ML-r²SCAN+rVV10 gives CuNbO3F (space group P-1) a hole mass of 13.2 m_e.
ML-r²SCAN+rVV10 predicts that C4H11Sc10ClNO3Re (space group P1) has a predicted band gap of 0.76 eV.
ML-HSE predicts that the (100) surface of RbSc3Mn3Te3H2Au (space group P-1) (from the bulk band edges) has an ionization potential of 3.93 eV.
ML-r²SCAN and r²SCAN+rVV10 gives GeSeS (space group P2_1/c) a static dielectric constant of 7.6.